Estimates, from a fitted model

For each compound: ML-estimated modulus of compression [GPa]; ML-estimated average atomic volume [Å³]; ML-estimated thermal conductivity λ [W m⁻¹ K⁻¹]; ML-estimated shear modulus [GPa]; ML-estimated Debye temperature [K]
Lu3Al3Zn2RuO13: 166 11.1 2.83 75 470
Rb24Si136: 81 21 12.4 50 450
NdFeAsO0.96F0.04: 95 16.9 3.53 48.6 320
CaCd3Pb4O12: 142 13.7 2.24 48.4 320
Ce2Ti4Zn2O13: 146 11.8 1.88 63 480
Cs5Tb2Ga2I9Cl8: 13.7 39 0.322 6.8 120
K4(HfSe5)3: 24.7 28 1.01 12.9 180
K6Fe2SnO8: 51 17.2 1.71 20.2 320
Mo3As2: 187 15.9 12.7 95 400
YGe3Rh: 105 18.5 17.2 43.9 300
Ru0.9Ir0.1O2: 280 10.5 25.7 101 540
La5CoRe3Se16: 63 24 0.91 27.5 220
MnNiBr: 32.4 18.9 7.1 18.8 210
Cu2SiO4: 96 10.6 5.4 54 480
NdHP2O7·3H2O: 43.6 10.4 1.30 19.6 390
NdVTe2O8: 63 14.3 1.29 37.1 330
Nb0.2Mo0.8: 245 15.9 120 111 420
Mn2GeBr2C10O10: 22.6 18.1 3.30 10.3 250
Sc4Dy3Ge4: 81 22 4.29 57 340
Al0.99B0.01N: 214 10.3 75 134 970
Cd2B24C: 192 7.9 17.6 173 1000
CaSi3Sn6Rh4: 121 18.9 5.8 57 310
Zn0.09Fe0.91O: 160 10.3 4.00 52 460
Ca0.98Ba0.02Sb2: 35.1 29 6.0 21.5 230
PbEuTi2O6: 132 12.4 2.07 76 410
Zn2As: 63 19.2 8.8 26.4 260
RhBrO (Pmmn, #59): 34.8 18.4 9.8 22.7 210
S0.26Se0.74: 13.7 27 1.36 9.3 150
CsLaFe4As4: 60 21 2.16 36.0 270
Ba8Cu4.77Ge41.23: 58 23 7.3 28.8 250
ScCoO3: 215 9.4 7.3 109 620
Zr4Dy3Ge4: 96 22 11.3 59 320